ML estimates for materials that may not exist

[ML-r2SCAN meta-GGA] Sr2Pd4Ge3Ca (space group #115): permittivity at 633 nm (ε1) = -6.6